Surrogate-model predictions

Mo(110) coating on WO$_3$(001) (monoclinic tungsten trioxide structure); ML-r2SCAN+rVV10 with HSE06 band edges; electron injection barrier 0.07 eV
a-Ag$_{48}$Se$_{23}$S$_{29}$; ML-r2SCAN+rVV10 (remark: a learned potential made the glass); modulus of elasticity in tension 34.5 GPa
a-(Ta$_2$O$_5$)$_{0.93}$(La$_2$O$_3$)$_{0.07}$; ML-DFT (r2SCAN) (remark: a learned potential made the glass); ε(0) 19.4
a-(La$_2$O$_3$)$_{0.382}$(Al$_2$O$_3$)$_{0.244}$(HfO$_2$)$_{0.374}$; ML-DFT (r2SCAN) (remark: a learned potential made the glass); ε(0) 19.2
Sr4HfMg6H2S11 in P-1; ML-DFT (r2SCAN); high-frequency dielectric constant 4.90
cubic ZnS(110) grown on trigonal La$_2$O$_3$(0001); ML-r2SCAN+rVV10 (remark: this method failed a lab check); work of separation 0.98 J m⁻²
1L PtS$_2$/HfTe$_2$; ML-r2SCAN+rVV10; work of adhesion W$_{adh}$ for rigid separation 0.24 J m⁻²
CaSe$_2$S$_2$Br$_2$ in P4/mbm; ML-r2SCAN+rVV10; estimated energy band gap 1.39 eV
1L GeS/Ru(11-20); ML-r2SCAN+rVV10; work of adhesion W$_{adh}$ for rigid separation 4.92 J m⁻²
Ti$_3$GeO$_8$ in Cmmm, Ge$_{\mathrm{i}}$, growth conditions giving the lowest defect formation energy; ML-r2SCAN with HSE06 band edges (remark: further charges may be stable); defect formation energy with E$_F$ halfway between the VBM and CBM -1.85 eV
Ni$_4$B$_3$/ZnO(0001); ML-DFT (r2SCAN); interfacial energy 1.32 J m⁻²
(112)-oriented RbTeF$_5$ surface in Pbcm; ML-r2SCAN+rVV10; E$_{surf}$ 0.23 J m⁻²